Estimated by a model fitted to DFT

Formula	Theory	Remark	Work of separation [J/m²]
LuIr2(100)/Bi2GeTe4(0001) stack	ML-estimated r2SCAN+rVV10	this method failed a lab check: work of separation	2.01
CoSn2(110)/Nb6C5(11-1) stack	ML-estimated r2SCAN+rVV10	-	2.74
ZnTe(111)A/GeS(100) stack	ML-estimated r2SCAN+rVV10	-	0.32
CoB(001)/NiSi3P4(102) stack	ML-estimated r2SCAN+rVV10	this method failed a lab check: work of separation	3.14
Fd-3m SrPd2(100) on P63/mcm Hf5Al3N(10-10)	ML-estimated r2SCAN+rVV10	-	2.94
F-43m BP(110) on Pnma LaFeO3(100)	ML-estimated r2SCAN+rVV10	-	2.03
Fm-3m CoSi2(111) on Pm-3m NbRh3(110)	ML-estimated r2SCAN+rVV10	-	4.29
Cu2SnTe3(101)/Sm2O2S(0001) stack	ML-estimated r2SCAN+rVV10	this method failed a lab check: work of separation	0.47
MnIr(110)/Rh(110) stack	ML-estimated r2SCAN+rVV10	-	4.94
LaRh2(111)/cubic ZrO2(111) stack	ML-estimated r2SCAN+rVV10	this method failed a lab check: work of separation	1.57
Ta4N5(001)/BAs(100) stack	ML-estimated r2SCAN+rVV10	this method failed a lab check: work of separation	2.47
Mg(10-11)/LaGa2(10-12) stack	ML-estimated r2SCAN+rVV10	-	1.55
SrAgP(10-12)/ZrS2(0001) stack	ML-estimated r2SCAN+rVV10	-	0.88
Zn(10-10)/ThNi2(10-11) stack	ML-estimated r2SCAN+rVV10	-	2.35
Fe3Al2Si4(021)/LuMg(100) stack	ML-estimated r2SCAN+rVV10	-	3.48
I4/mcm TiSb2(110) on Pm-3n V3Sb(100)	ML-estimated r2SCAN+rVV10	-	2.75
Pnma SrRuO3(100) on P21/c Ca3WO6(010)	ML-estimated r2SCAN+rVV10	this method failed a lab check: work of separation	3
Ta2Ni(101)/cubic CdS(110) stack	ML-estimated r2SCAN+rVV10	this method failed a lab check: work of separation	2.44
Au(111) on a WO3(010) (monoclinic tungsten trioxide structure) substrate	ML-estimated r2SCAN+rVV10	this method failed a lab check: a work of adhesion's change between two substrates	0.38
VN(100)/LuMg(110) stack	ML-estimated r2SCAN+rVV10	-	2.55
Fm-3m Cu(110) on P63mc CuI(10-10)	ML-estimated r2SCAN+rVV10	this method failed a lab check: work of separation	1.28
Te2SO7(010)/BaGeO3(001) stack	ML-estimated r2SCAN+rVV10	-	0.17
P-3m1 Ni2In3(01-11) on P21/c Ag2SiS3(001)	ML-estimated r2SCAN+rVV10	this method failed a lab check: work of separation	0.98
BiAlO3(11-20)/HfPdSn(110) stack	ML-estimated r2SCAN+rVV10	-	2.41